Learned estimates of DFT results for possibly hypothetical materials (not calculations)

compound  method  remark  work of separation [J m-2]
body-centered tetragonal indium(101)/fcc nickel(100) interface  ML-r2SCAN+rVV10  this method failed a lab check  3.02
P63mc CdS(11-20) on P63mc MoN(10-11)  ML-r2SCAN+rVV10  this method failed a lab check  1.60
cubic strontium selenide (100)/rhombohedral indium monoselenide (0001) interface  ML-r2SCAN+rVV10  this method failed a lab check  0.29
cubic aluminum arsenide (110)/cubic carbon(111) interface  ML-r2SCAN+rVV10  this method failed a lab check  3.29
Fm-3m Ac(111) on Fm-3m Rb2S(111)  ML-r2SCAN+rVV10  this method failed a lab check  0.36
tetragonal Hf₂Ge(112)/bcc tungsten(110) interface  ML-r2SCAN+rVV10  this method failed a lab check  4.38
Pm-3n Mo3Si(110) on Imma BaAg2(011)  ML-r2SCAN+rVV10  this method failed a lab check  2.15
orthorhombic palladium monosilicide (011)/orthorhombic BiTi₈O₇(010) interface  ML-r2SCAN+rVV10  this method failed a lab check  1.74
trigonal platinum diselenide (0001)/monoclinic bismuth scandate (010) interface  ML-r2SCAN+rVV10  this method failed a lab check  0.35
F-43m CdSe(110) on F-43m GaAs(110)  ML-r2SCAN+rVV10  this method failed a lab check  0.90
cubic YZn(100)/orthorhombic calcium zirconate (010) interface  ML-r2SCAN+rVV10  this method failed a lab check  2.06
cubic HfRu(111)/orthorhombic silver copper sulfide (001) interface  ML-r2SCAN+rVV10  this method failed a lab check  3.27